According to ML-r2SCAN+rVV10, the V_Se[0] defect in orthorhombic Zn2SiSe4 in Pnma, No. 62 has a change of the net moment by a vacancy of -0.003 μB.
At the ML-r2SCAN+rVV10 level, a neutral Cd vacancy in Cd3Te2O in Cc shows a change of the net moment by a vacancy of -0.001 μB.
According to ML-DFT (r2SCAN), the V_Zr[0] defect in cubic Zr4CN3 in Pm-3m, No. 221 has a change of the net moment by a vacancy of -0.001 μB.
At the ML-r2SCAN+rVV10 level, a neutral Cu vacancy in Hg2CuSbTe in P63/mmc shows a change of the net moment by a vacancy of -0.001 μB.